Values estimated by a neural network for known or invented materials (not first-principles results).

cubic RbCl (100) on tetragonal AgYTe₂ (001); ML-r²SCAN+rVV10 (remark: this method failed a lab check); interfacial work of separation: 0.35 J m⁻²
Nb₁₅CrSiNi₂₆ (I4/mmm); ML-r²SCAN, quasi-harmonic to first order; r²SCAN orientation-averaged coefficient of linear thermal expansion at 300 K: 8.5 10⁻⁶/K